# Output of a DFT surrogate for known or invented materials

Within ML-HSE06 + SOC, the interface of InxGa1−xSb (x = 0.5) with AlAs1−xSbx (x = 0.75) on a (001) AlSb substrate (remark: this method failed a lab check) is found to have a band offset CBM(second layer) − CBM(first layer) of 0.42 eV.